Estimates, from a fitted model

# ML-estimated band gap [eV]; ML-estimated maximum zone-centre phonon frequency [cm⁻¹]
Zn0.98Cu0.02O (space group Fm-3m, no. 225) is 3.4 404
Hf0.84Ti1.16O4 is 3.5 826
EuSiTl2S4 is 2.0 505
TbB(SbO4)2 is 3.4 1114
Na3WIO4 is 4.5 922
Rb2Y2Ti3O10 is 3.4 843
Ba0.67Sr0.33Fe2S2.26Se0.59 is 0.31 406
CaTm2O4 is 5.6 646
Al0.82Y0.18N is 4.6 835
Cr1.58Sb0.4Se3 is 0.74 284
NaCa2La5S10 is 2.8 344
Rb2SnBr5.9I0.1 is 2.8 217
Al3Se5Tl is 2.7 442
Mg6Zn4SnAs8 is 1.2 294
Ge0.9Si0.1O2 is 5.1 1023
Rb0.4K0.6Zn2BBr2O3 is 5.9 1237
AgGa0.82In0.18Se2 is 1.7 258
Na3Mo0.6Cr0.4O4F is 3.9 984
Si2B2SO8 is 7.7 1173
Tb2B(PO4)3 is 7.6 1287
K2Al4S7 is 4.1 523
Ga0.7In0.3As0.76Sb0.24 is 0.70 254
PCl0.24Br2.76O (space group Pnma, no. 62) is 4.0 1038
Zn0.26Mg0.74WS4 is 2.1 497